Machine-learning estimates, not calculations

{"compound": "GeS2 (001)/CaCl2 (100) interface", "method": "surrogate r2SCAN+rVV10", "work per unit area to separate the interface into two free surfaces [J/m2]": 0.15}
{"compound": "LaPb3 (100)/Ir (111) interface", "method": "surrogate r2SCAN+rVV10", "work per unit area to separate the interface into two free surfaces [J/m2]": 3.23}
{"compound": "Ti3SiC2 (0001)/Ta2GaC (0001) interface", "method": "surrogate r2SCAN+rVV10", "work per unit area to separate the interface into two free surfaces [J/m2]": 5.97}
{"compound": "ScAl3 (111)/Ta2AlC (0001) interface", "method": "surrogate r2SCAN+rVV10", "work per unit area to separate the interface into two free surfaces [J/m2]": 4.04}
{"compound": "BaCu2Se2 (001)/BiGaO3 (010) interface", "method": "surrogate r2SCAN+rVV10", "work per unit area to separate the interface into two free surfaces [J/m2]": 0.65}
{"compound": "NbSe2 (0001)/ZrW2 (111) interface", "method": "surrogate r2SCAN+rVV10", "work per unit area to separate the interface into two free surfaces [J/m2]": 2.74}
{"compound": "Hf5Ge3 (10-10)/Mg2NF (001) interface", "method": "surrogate r2SCAN+rVV10", "remark": "this method failed a lab check: work of separation", "work per unit area to separate the interface into two free surfaces [J/m2]": 1.64}
{"compound": "interface between Au (111) and GaN (11−20)", "method": "surrogate r2SCAN+rVV10", "remark": "this method failed its lab check", "reversible work per unit area to separate the interface into two free surfaces [J/m2]": 1.33}
{"compound": "Pm-3m ZrRu(100) on P6/mmm MgB2(10-11)", "method": "surrogate r2SCAN+rVV10", "work per unit area to separate the interface into two free surfaces [J/m2]": 4.07}
{"compound": "Ni3Si (100)/Cu3NbSe4 (100) interface", "method": "surrogate r2SCAN+rVV10", "remark": "this method failed a lab check: work of separation", "work per unit area to separate the interface into two free surfaces [J/m2]": 2.03}
{"compound": "Ag (100)/Cs (100) interface", "method": "surrogate r2SCAN+rVV10", "work per unit area to separate the interface into two free surfaces [J/m2]": 0.78}
{"compound": "Ag2MoO4 (110)/Ga2AsP (100) [zincblende (110)] interface", "method": "surrogate r2SCAN+rVV10", "work per unit area to separate the interface into two free surfaces [J/m2]": 1.18}
{"compound": "Ti3B4 (001)/V6Si5 (011) interface", "method": "surrogate r2SCAN+rVV10", "work per unit area to separate the interface into two free surfaces [J/m2]": 3.61}
{"compound": "W(110) on TaB(111) (CrB structure)", "method": "surrogate r2SCAN+rVV10", "remark": "this method has passed no lab check, and failed one on pairs that react", "reversible work per unit area to separate the interface into two free surfaces [J/m2]": 5.32}
{"compound": "ThRh3 (110)/PtGe2 (110) interface", "method": "surrogate r2SCAN+rVV10", "work per unit area to separate the interface into two free surfaces [J/m2]": 3.96}
{"compound": "TmTl (111)/hexagonal BN (0001) interface", "method": "surrogate r2SCAN+rVV10", "remark": "this method failed a lab check: work of separation", "work per unit area to separate the interface into two free surfaces [J/m2]": 0.54}